Estimates from a network trained on simulations for real and hypothetical materials (not simulated directly)

[ML-r2SCAN+rVV10 with HSE06 band edges] Cd4BeSe5 (space group I-4), oxygen-for-selenium substitution, in the growth that favours it most (remark: further charges may be stable): midgap formation energy = 2.53 eV
[ML-r²SCAN] CsMg2Al11Tc4P2 (space group I4/mmm), (001) slab: work function φ = 1.62 eV
[ML-r2SCAN+rVV10] Fm-3m Rh2P(100) on I4/mmm Sr4As2O(001) (remark: this method failed a lab check): separation work = 1.86 J/m²
[ML-HSE06 + SOC] InP/Al0.9375In0.0625As heterojunction, strained to Zn0.625Cd0.375Se (001) (remark: this method failed a lab check): conduction-band edge of the second layer above that of the first layer = 0.39 eV
[ML-r²SCAN] MgZn3CuIrO6 (space group Imma), at 300 K: isotopically pure lattice thermal conductivity = 11.6 W m⁻¹ K⁻¹
[ML-r²SCAN] Sc5Cu2 (space group C2/c), (310) slab: work function φ = 3.40 eV
[ML-r²SCAN] MgPd6As3P (space group P-6m2): shear modulus of elasticity = 23.9 GPa
[ML-r²SCAN] TaCu2Zn3 (space group P4/mmm): plasma energy ħω_p = 6.10 eV
[ML-r²SCAN] Ni2CuZn (space group Pmma), neutral zinc vacancy defect, Zn-rich: formation energy = 1.93 eV
[ML-HSE] KAgLa2V4O14 (space group P2): estimated electronic band gap = 3.82 eV
[ML-r2SCAN+rVV10 with HSE06 band edges] Ba2ZnAs2(110) grown on SnSe2(0001): valence-band edge of the film above that of the substrate = 1.00 eV
[ML-r²SCAN] Sr2Ti7O16 (space group R-3), neutral titanium vacancy defect, Ti-rich: formation energy = 13.09 eV